Formula & Symmetry & Functional & Result \\
\hline
tetragonal CaP₄O₉ & P4/n, #85 & ML-r²SCAN+U and HSE06 & electronic dielectric constant 2.77 \\
MnMo7Pd4F48 & P-1 & ML-HSE06 & electronic dielectric constant 2.71 \\
tetragonal PdZrF₈ & P4₂/m, #84 & ML-HSE06 & electronic dielectric constant 2.84 \\
orthorhombic Y₃EuO₆ & Pbam, #55 & ML-HSE06 & electronic dielectric constant 3.74 \\
tetragonal Na₂HgSiTe₄ & I-4, #82 & ML-r²SCAN and r²SCAN+rVV10 & electronic dielectric constant 6.54 \\
orthorhombic Nd₇VO₄Se₈ & Pbam, #55 & ML-HSE06 & electronic dielectric constant 6.07 \\
monoclinic yttrium orthophosphate & P2₁, #4 & ML-r²SCAN & electronic dielectric constant 3.12 \\
monoclinic NaInSn₂O₆ & C2/c, #15 & ML-r²SCAN & high-frequency dielectric constant ε∞ (r2SCAN) 3.50 \\
triclinic BaGeO₂(SO₄) & P-1, #2 & ML-r²SCAN & electronic dielectric constant 2.87 \\
rhombohedral silver orthoborate & R-3c, #167 & ML-r²SCAN & electronic dielectric constant 4.89 \\
monoclinic KNaCuP & P2₁/m, #11 & ML-HSE06, on the structure from r²SCAN+rVV10 & optical dielectric constant ε∞ calculated with HSE06 6.27 \\
monoclinic lithium aluminum sulfate & C2/m, #12 & ML-r²SCAN & high-frequency dielectric constant ε∞ (r2SCAN) 2.49 \\
orthorhombic ScBiSb₂S₆ & Pnma, #62 & ML-r²SCAN and r²SCAN+rVV10 & electronic dielectric constant 9.6 \\
rhombohedral NaZn₂ScO₄ & R-3m, #166 & ML-HSE06 & electronic dielectric constant 3.60 \\
monoclinic Na₂Sn(C₂O₄)₂ & C2/c, #15 & ML-r²SCAN & high-frequency dielectric constant ε∞ (r2SCAN) 2.77 \\
C3H9Cl2CuNO2 & P21/c & ML-r²SCAN0 & electronic dielectric constant 2.65 \\